Formula & Symmetry & Method & Reflectivity at the bottom of the spectral dip [%] \\
\hline
FePdTe4 & P2/m & ML-r²SCAN+rVV10 & 55 \\
SrCa3Ga2Ni18 & Cmmm & ML-r2SCAN meta-GGA & 54 \\
Ca2Mg2CBi2 & I4/mmm & ML-r2SCAN meta-GGA & 31 \\
Y2SiPd6SeS3 & P23 & ML-r²SCAN+rVV10 & 36 \\
Cr2WHf5 & I4/mmm & ML-r2SCAN meta-GGA & 46 \\
Sc3MgIr4 & R-3m & ML-r2SCAN meta-GGA & 32 \\
Sc2Au3Sn & P-3m1 & ML-r2SCAN meta-GGA & 45 \\
ZnGa2Ni9Sn2Pd6 & R3 & ML-r2SCAN meta-GGA & 51 \\
V2Mo8W & C2/m & ML-r2SCAN meta-GGA & 55 \\
SrCeCuS4 & P21/m & ML-r2SCAN meta-GGA & 20 \\
BaNi5P2 & Immm & ML-r2SCAN meta-GGA & 39 \\
Sr2PdAs & Amm2 & ML-r2SCAN meta-GGA & 33 \\
Ca4Mg2IrRh & C2/m & ML-r²SCAN+rVV10 & 45 \\
AlSeS2 & R-3m & ML-r2SCAN meta-GGA & 19 \\
Zr2TaRhSe6 & Pmm2 & ML-r2SCAN meta-GGA & 31 \\
Hf8Mg5Sc12Mn25 & P-42_1m & ML-r2SCAN meta-GGA & 44 \\